Estimated by a model fitted to DFT

Crystal; Theory; Remark; W_sep [J/m^2]
trigonal SiO2(10-10) covered by tetragonal InBi(102); ML-estimated r2SCAN+rVV10; this method failed a lab check: work of separation; 1.6
Cu3Au-type HfIr3(111) covered by cubic LaRu2(111); ML-estimated r2SCAN+rVV10; -; 3.9
cubic CsHgF3(110) covered by 3C-Ag(110); ML-estimated r2SCAN+rVV10; this method failed a lab check: work of separation; 1.06
Pnma Nb2C(100) on C2/m NbSb2(10-1); ML-estimated r2SCAN+rVV10; -; 2.29